AlN/In0.1875Al0.375Ga0.4375N interface on In0.125Al0.875N(10−10)
functional: ML-HSE06 with spin–orbit coupling
remark: this method failed a lab check
CBO (second layer − the first layer): -1.35 eV

Na3GdB2O6 (P21/c, no. 14), O-site C (C_O)
functional: ML-DFT-HSE06
remark: further charges may be stable
(-/0) CTL above the VBM: 3.30 eV

Al2In3GaN6 (P-42m)
functional: ML-DFT-r2SCAN
electron effective mass: 0.177 mₑ

Y7LaO12 (C2/c, no. 15), Y-site vanadium
functional: ML-r2SCAN with HSE06 band edges
remark: further charges may be stable
(-/0) CTL above the VBM: 4.30 eV

Sr2IrPdBi4 (Amm2)
functional: ML-DFT-r2SCAN
ΔHf: -0.56 eV atom⁻¹

a-LuNbO4/Ga2AsP insulator-semiconductor interface
functional: ML-r2SCAN with hybrid band edges
remark: a learned potential made the glass; this method failed a lab check
electron barrier height: 0.70 eV

Bi2PbSe4 (Pnma, no. 62), (100) surface plane
functional: ML-r2SCAN+rVV10
ionization energy: 5.18 eV

Zn(0001) [P63/mmc] contact on ZnSb2O6(100) [P42/mnm]
functional: ML-r2SCAN+rVV10 with HSE06 band edges
remark: this method failed a lab check
Schottky barrier height for electrons: -0.34 eV